These calculated values have been blurred a little, so none is exact.

What does approximate HSE06 + spin-orbit coupling give for the segregation energy relative to the bulk of substitutional Al on Si site 3 of plane 3, with 4 Si nearest neighbors, in wide sample 3 of an amorphous Ti0.50Si0.50 contact to Si? about -1.42 eV.
Our approximate r²SCAN (VASP, relaxed) estimate of the segregation energy relative to the bulk for Ga for Ge in the film (site 15, with 5 Ti, 2 Ge and 2 Si as neighbours) at a contact of amorphous Ti0.50(Si,Ge)0.50 on Si0.5Ge0.5, wide sample 4 is about -0.79 eV.
The segregation energy relative to the bulk obtained with approximate r²SCAN (VASP, relaxed) for B for Si in plane 3 (site 1, with 1 Ge and 3 Si as neighbours) at a contact of amorphous Ti0.33(Si,Ge)0.67 on Si0.5Ge0.5, sample 3 is about -0.2 eV.
With approximate r²SCAN (VASP, unrelaxed, k points: 3), the segregation energy relative to the bulk for silicon contacted by amorphous Ti0.50Si0.50 (wide sample 9) with the Si atom at site 5 of plane 1 (first neighbours: 2 Ti, 3 Si) replaced by Ga is -1.31 eV.
With exchange and correlation described by approximate HSE06 + spin-orbit coupling, the segregation energy relative to the bulk for a-Ti0.50(Si,Ge)0.50/Si0.5Ge0.5 interface model 9 with In_Ge in plane 3 (site 4, first shell of 2 Ge and 2 Si) is about -0.8 eV.
This section concerns Ga substituting for Si in plane 3 (site 1, 4 Si neighbors) at the a-Ti0.50Si0.50/Si interface, sample 2, whose segregation energy relative to the bulk in approximate r²SCAN (VASP, relaxed) is about -1.02 eV.
The table lists the approximate r²SCAN (VASP, relaxed, spin orbit: False) segregation energy relative to the bulk for the tin dopant replacing silicon at film site 5, next to 6 Ti and 2 Si atoms, in sample 8 of an amorphous Ti0.50Si0.50 contact to silicon as about 0.45 eV.
The short answer is that the approximate HSE06 + spin-orbit coupling segregation energy relative to the bulk for substitutional Se on Si site 6 of plane 4, with 4 Si nearest neighbors, in wide sample 8 of an amorphous Ti0.50Si0.50 contact to Si is -1.5 eV.
Next is P for Si in plane 3 (site 1, with 1 Ge and 3 Si as neighbours) at a contact of amorphous Ti0.50(Si,Ge)0.50 on Si0.5Ge0.5, wide sample 10, where approximate r²SCAN (VASP, relaxed, force limit: 0.01) puts the segregation energy relative to the bulk at -1.00 eV.
